A fitted model's guesses for known or invented materials (not calculations).

Formula, Space group, Functional, Remark, Result
P63/mmc Co(10-10) on P63mc ZnO(10-10), -, ML-r2SCAN+rVV10 with HSE06 band edges, this method failed a lab check, Φ_Bp 2.3 eV
Ba35Ti3CuAs7Pt18, P4/nmm, ML-r²SCAN, -, C44 15 GPa